Surrogate-model predictions

[surrogate r2SCAN+rVV10] CsCl-type PrCd(100)/trigonal Ta₂C(0001) junction: work of separation W_sep = 2.96 J/m²
[surrogate r2SCAN+rVV10] rhombohedral HgIn(112̄0)/hexagonal Mg(101̄0) junction: work of separation W_sep = 1.34 J/m²
[surrogate r2SCAN+rVV10] CuPd(110) on Y2SiO5(001) (X2 oxyorthosilicate structure) (remark: this method failed a lab check: a work of adhesion's change between two substrates): work of separation W_sep = 1.06 J/m²
[surrogate r2SCAN+rVV10] hexagonal Ru₇B₃(0001)/trigonal CaO₂H₂(0001) junction (remark: this method failed a lab check: work of separation): work of separation W_sep = 0.95 J/m²
[surrogate r2SCAN+rVV10] La(001) on Ti-ended TiB2(0001) (aluminium diboride structure) (remark: this method has passed no lab check, and failed one on pairs that react): work of separation W_sep = 2.63 J/m²
[surrogate r2SCAN+rVV10] P4/mmm TaRu(101) on R-3m CuInO2(01-12) (remark: this method failed a lab check: work of separation): work of separation W_sep = 2.58 J/m²
[surrogate r2SCAN+rVV10] tetragonal PdHg(110)/orthorhombic Ir₂Si(001) junction: work of separation W_sep = 2.6 J/m²
[surrogate r2SCAN+rVV10] tetragonal TiH₂(112)/perovskite NdRhO₃(100) junction (remark: this method failed a lab check: work of separation): work of separation W_sep = 3.55 J/m²
[surrogate r2SCAN+rVV10] Pm-3m HoTl(100) on Fm-3m Na2O(110) (remark: this method failed a lab check: work of separation): work of separation W_sep = 1.87 J/m²
[surrogate r2SCAN+rVV10] orthorhombic SrRuO₃(100)/hexagonal MgB₂(0001) junction: work of separation W_sep = 2.98 J/m²
[surrogate r2SCAN+rVV10] Cu3Au(111) on B-ended VB2(0001) (aluminium diboride structure) (remark: this method has passed no lab check, and failed one on pairs that react): work of separation W_sep = 3.17 J/m²
[surrogate r2SCAN+rVV10] cubic CaS(100)/tetragonal ThOSe(001) junction: work of separation W_sep = 0.78 J/m²